Compound & Space group & System & Functional & Ionisation energy [eV] \\
\hline
Na$_9$Ta$_6$I$_2$ClO$_{18}$ & I4/mmm & (105) facet & ML-r2SCAN+D4 & 5.07 \\